# A fitted model's guesses for materials that may not exist (not simulated directly)

Within ML-HSE06, orthorhombic KZr2V3PO11 (P212121) is found to have a below-gap reflectance of 0.101.

Within ML-r2SCAN and HSE06, orthorhombic Y3TaO7 (Cmcm) is found to have a below-gap reflectance of 0.111.

Within ML-HSE06, orthorhombic SiGe3S6O2 (Cmm2) is found to have a below-gap reflectance of 0.111.

Within ML-r2SCAN, MgB2C2 (Cmce) is found to have a below-gap reflectance of 0.244.

rhombohedral Ba3LaInO6 (R-3c) was studied in ML-r2SCAN and r2SCAN+rVV10, where its below-gap reflectance equals 0.114.

tetragonal CaMgPF (P4/nmm) was studied in ML-HSE06, where its below-gap reflectance equals 0.154.

tetragonal Mg3FeSbO7 (I4mm) was studied in ML-HSE06, where its below-gap reflectance equals 0.094.

triclinic Hf2GaCrO6 (P1) was studied in ML-r2SCAN+U and HSE06, where its below-gap reflectance equals 0.137.

Within ML-r2SCAN, hexagonal Li2ZrF6 (P-62m) is found to have a below-gap reflectance of 0.0434.

La7YTe12 (P31) was studied in ML-HSE06, where its below-gap reflectance equals 0.242.

Within ML-HSE06, monoclinic Ba2Ti3O8 (C2/m) is found to have a below-gap reflectance of 0.115.

orthorhombic Ba2LaFe2AlO7 (Ima2) was studied in ML-HSE06, where its below-gap reflectance equals 0.114.

Within ML-HSE06, tetragonal SrLi2HfBeF10 (I-4) is found to have a below-gap reflectance of 0.0322.

monoclinic Sc2W2O7 (C2/m) was studied in ML-HSE06, where its below-gap reflectance equals 0.165.

Within ML-r2SCAN, Mg6RaCuO8 (P4/mmm) is found to have a below-gap reflectance of 0.112.

Within ML-r2SCAN+U and HSE06, orthorhombic La2Cu2O5 (Pna21) is found to have a below-gap reflectance of 0.123.